| Crystal | Symmetry | Case | Theory | Remark | Result |
|---|---|---|---|---|---|
| interface of β-AlInxGa1−xO3 (x = 0.25) with β-(AlxIn1−x)2O3 (x = 0.75) (substrate: β-Ga2O3(−201)) | - | - | an ML model of a dielectric-dependent hybrid + SOC | this method failed a lab check | CBO (second layer relative to the first layer) 0.38 eV |
| two-layer TeInCl slab | - | - | ML-r2SCAN+rVV10 | this method failed a lab check | reversible work of separation per unit interface area 0.211 J m⁻² |
| AlMg2CuTe4 | I-4 | H interstitial (H_i) | an ML model of the study of a defect (r2SCAN+rVV10, against HSE06's band edges) | further charges may be stable | E_form (mid-gap Fermi level, growth conditions favoring the defect) 1.51 eV |
| ordered FrTe0.5S1.5 | Pnma | - | ML-r2SCAN+rVV10 | - | CBM effective mass 1.42 m_0 |